Machine-learning estimates (not simulated directly)

ML-r²SCAN+rVV10 gives a cubic lead selenide (110)/orthorhombic copper diselenide (010) stack (remark: this method failed a lab check) a work of separation W_sep of 0.49 J/m^2.